Estimates for ideal, clean interfaces

{"compound": "hexagonal Ho(0001) with a tetragonal Zr2Ni(110) overlayer", "method": "estimated r2SCAN+rVV10", "work of separation (WoS) [J m⁻²]": 3.1}
{"compound": "orthorhombic Ru4Si3(001) with a cubic LuMg(100) overlayer", "method": "estimated r2SCAN+rVV10", "work of separation (WoS) [J m⁻²]": 3.6}
{"compound": "Im-3m Cs(110) on Pm-3m AuZn(100)", "method": "estimated r2SCAN+rVV10", "work of separation (WoS) [J m⁻²]": 1}
{"compound": "C2/m Pt3Si(110) on Pm-3m ZrIr3(100)", "method": "estimated r2SCAN+rVV10", "work of separation (WoS) [J m⁻²]": 4.7}
{"compound": "cubic YB6(111) with a cubic ThRh3(111) overlayer", "method": "estimated r2SCAN+rVV10", "work of separation (WoS) [J m⁻²]": 4.5}
{"compound": "hexagonal MoTe2(0001) with a cubic Mo3Si(111) overlayer", "method": "estimated r2SCAN+rVV10", "remark": "this method failed a lab check: work of separation", "work of separation (WoS) [J m⁻²]": 1.4}
{"compound": "hexagonal SrAg5(10-10) with a tetragonal ZrH2(101) overlayer", "method": "estimated r2SCAN+rVV10", "work of separation (WoS) [J m⁻²]": 1.5}
{"compound": "F-43m ZrCoBi(100) on F-43m InP(110)", "method": "estimated r2SCAN+rVV10", "work of separation (WoS) [J m⁻²]": 1.5}